All results below come from a machine-learned surrogate that estimates what the named method would give; none is a calculation or measurement. Some random noise has been added.

The value we adopt for the ML-predicted hybrid DFT (HSE06) binding energy (neutral defects, energy released on pairing) of the (Cl_Se + Te_Se) complex in 2H-tungsten diselenide is about 0.61 eV.
The value we adopt for the ML-predicted hybrid DFT (HSE06) pair binding energy (> 0 is attractive) for neutral defects of a pair made of O incorporated on the As sublattice and C incorporated on the As sublattice in cubic BAs (F-43m, No. 216) is about 1.78 eV.
System: the In_Hf–B_i pair in monoclinic ordered Hf0.5Zr0.5O2 (Pc, No. 7, an ordered alloy); functional: ML-predicted hybrid DFT (HSE06); binding energy E_b (positive = bound) for neutral pair from neutral constituents: 5.3 eV.
ML-predicted hybrid DFT (HSE06) | the P_Ge-W_i complex in rutile GeO2 (P42/mnm, no. 136) | pairing energy for neutral pair from neutral constituents (energy released on pairing) | 1.4 eV
For Sb on Se's site next to interstitial Au in 2H-WSe2 (P63/mmc), the E_bind (positive if bound) for neutral pair from neutral constituents expected from ML-predicted hybrid DFT (HSE06) is 0.7 eV.
The ML-predicted hybrid DFT (HSE06) functional places the E_b (neutral defects, energy cost of separating the pair) for O on Sb's site next to interstitial Zn in zinc-blende GaSb (F-43m) at 2.1 eV.
The complex binding energy (positive means attraction) for neutral pair from neutral constituents for a pair made of the Mo interstitial and Ga-site Mo in GaP, according to ML-predicted hybrid DFT (HSE06), is 1.85 eV.
